Surrogate-model predictions for materials that may not exist (not calculations).

formula & space group & case & theory & result \\
\hline
C8H5NO & P21/c & (100) surface & ML-RPBE & RPBE adsorption energy of CH$_{3}$ 1.39 eV \\
Ta$_{2}$RhPd$_{2}$ & I4/mmm, no. 139 & (0 0 1) facet & an ML model of the study of adsorption in HSE06 (starting from r²SCAN's structures) & hydrogen adsorption energy calculated with the HSE06 hybrid functional -0.41 eV \\
Mg$_{3}$TcNi$_{8}$ & R3m, no. 160 & (10-11) facet & ML-RPBE & RPBE adsorption energy of OH -1.02 eV \\
LaRh$_{4}$Bi$_{12}$ & Im-3, no. 204 & (3 1 0) facet & ML-RPBE & hydrogen adsorption energy calculated with the RPBE functional 0.04 eV \\
PdPt$_{2}$Sb$_{2}$ & P-3c1, no. 165 & (01-12) facet & ML-r2SCAN & r²SCAN ΔE$_{ads}$(H) -0.23 eV \\
Cr2Ta2O11 & R-3m & (10-11) surface & an ML model of the study of adsorption in HSE06 (starting from r²SCAN's structures) & hydrogen adsorption energy calculated with the HSE06 hybrid functional -1.10 eV \\
Fe$_{3}$Pt & Pm-3m, no. 221 & (1 1 0) facet & ML-RPBE & RPBE adsorption energy of OH -0.65 eV \\
Sc2NiRu2Si & Cmcm & (010) surface & ML-RPBE & nitrogen adsorption energy calculated with the RPBE functional -0.95 eV \\